Rough figures, taken from calculations and perturbed at random

Q: What does approximate HSE06 hybrid DFT give for the Ge_Si-O_i complex in 4H-SiC?
A: The trap level Et − Ev (+1/0) is 0.62 eV.

Task: estimate the approximate HSE06 hybrid DFT result for the Sn_Hf-Y_Hf complex in baddeleyite-type HfO2.
Answer: trap level Et − Ev (-1/-3) 4.2 eV

Q: What does approximate HSE06 hybrid DFT give for the Y_Al-V_Al complex in α-Al2O3 (remark: Y_Al–v_Al(+1) can rearrange into a lower defect; the host may rearrange around Y_Al–v_Al(+1); Y_Al–v_Al can rearrange into a lower defect)?
A: The trap level Et − Ev (+1/0) is 1.39 eV.